# Predictions of a model fitted to DFT for possibly hypothetical materials (not calculations)

We ran ML-r2SCAN meta-GGA on a Ta$_{2}$C contact on Si(001) and found that its interface energy is 1.3 J/m².

When Ca$_{3}$Si$_{5}$Ge$_{3}$ (Pnma) (at 300 kelvin) is calculated with ML-r2SCAN meta-GGA, the isotopically pure lattice thermal conductivity is 2.1 W/(m K).